Predictions of a model fitted to DFT for real and hypothetical materials (not calculations).

We ran ML-r2SCAN on amorphous Si69La27Ta4 oxynitride with 27% N (remark: a learned potential made the glass) and found that its estimated Eg (with band tails) is 3.3 eV.

We ran an ML model of a dielectric-dependent hybrid+SOC on CaTi0.5Ge0.5O3/PbTiO3, strained to BiAl0.75Sc0.25O3 (001) (remark: this method failed a lab check) and found that its barrier height for holes going from CaTi0.5Ge0.5O3 to PbTiO3 is -1.7 eV.

We ran ML-r2SCAN on ZnO–MgO–Ga2O3–In2O3 glass (59.8 mol% ZnO, 31.5 mol% MgO, 5.4 mol% Ga2O3, 3.3 mol% In2O3) (remark: a learned potential made the glass) and found that its zero-frequency dielectric constant is 12.

When Ni3Mo on amorphous ZrO2, with 7 O/nm² at the interface is calculated with ML-r2SCAN (remark: a learned potential made the glass; this method failed a lab check), the effective work function of the metal on the dielectric is 5.0 eV.

We ran ML-r2SCAN on Ti5N4 [#166] and found that its estimated band gap Eg is 0.0 eV.

We ran ML-r2SCAN on AlIr6Mg5 [#71] and found that its unscreened plasma frequency is 6.9 eV.

When a CuAlS2(110)/CaO2(001) heterostructure is calculated with ML-r²SCAN+rVV10 with HSE06 band edges, the barrier height for holes going from CuAlS2 to CaO2 is 1.5 eV.

We ran ML-r2SCAN on Ba2SiO4 [#122] (temperature: 300) and found that its average LTC at room temperature excluding isotope scattering, from r2SCAN Boltzmann transport calculations is 1.2 W/mK.